crystal & space group & functional & rigidity modulus [GPa] \\
\hline
Y2IrPtGa4 & Amm2 & ML-r2SCAN & 48 \\